Surrogate-model predictions

Calculations on the complex formed by Zr substituting for Si and P substituting for N (ZrSi–PN) in β-Si$_3$N$_4$ with ML-estimated HSE06 yield a complex binding energy (P$_\text{N}$ (q = +2) + Zr$_\text{Si}$ (q = 0) -> (P$_\text{N}$-Zr$_\text{Si}$) (q = +2), > 0 is attractive) of 0.92 eV. Calculations on the complex formed by W substituting for Ga and Ti substituting for In (WGa–TiIn) in ZnGaInO$_4$ (space group P2/m, monoclinic) (an ordered alloy) with ML-HSE06 yield a complex binding energy (Ti$_\text{In}$ (q = +1) + W$_\text{Ga}$ (q = +3) -> (Ti$_\text{In}$-W$_\text{Ga}$) (q = +4), > 0 is attractive) of -0.64 eV. Calculations on a vacancy of Hf next to interstitial O in monoclinic HfO2 (space group P21/c) with ML-HSE06 yield a complex binding energy (neutral pair from neutral constituents, > 0 is attractive) of 1.94 eV. With surrogate HSE06, we obtain for the complex formed by Mn substituting for Al and Fe substituting for Al (MnAl–FeAl) in w-AlN a complex binding energy (Fe$_\text{Al}$ (q = -1) + Mn$_\text{Al}$ (q = -1) -> (Fe$_\text{Al}$-Mn$_\text{Al}$) (q = -2), > 0 is attractive) of -0.37 eV.